Properties predicted by machine learning for real and hypothetical materials.

| formula | theory | remark | gate threshold voltage shift [V] |
|---|---|---|---|
| amorphous SiO2/HfO2 with an oxide layer of 75% Ga and 25% Li | ML-r²SCAN | a learned potential made the glass; this method failed a lab check; the HfO2 is largely crystalline | -0.296 |
| amorphous SiO2/HfO2 with an oxide layer of 75% In and 25% W | ML-r²SCAN | a learned potential made the glass; this method failed a lab check; the HfO2 is largely crystalline | -0.166 |